| Formula | Symmetry | Theory | Least unscreened plasma energy over polarisations [eV] |
|---|---|---|---|
| Ba<sub>3</sub>Ge<sub>2</sub> | Pma2 | ML-r²SCAN | 0.60 |
| Sc<sub>4</sub>SiC<sub>3</sub> | P6<sub>3</sub>/mmc | ML-r²SCAN | 0.67 |
| Fe<sub>2</sub>AlGe | P4/mmm | ML-r²SCAN | 3.99 |
| Ti4Ir3Pd | P2 | ML-r²SCAN | 2.64 |
| BaInSn | P3m1 | ML-r²SCAN | 2.90 |
| PtGe<sub>3</sub>Bi | P4<sub>2</sub>/mnm | ML-r²SCAN+rVV10 | 4.05 |
| Cu6Pd6Ho | Immm | ML-r²SCAN | 4.08 |
| Ca<sub>2</sub>NiPtIn<sub>4</sub> | Amm2 | ML-r²SCAN | 3.98 |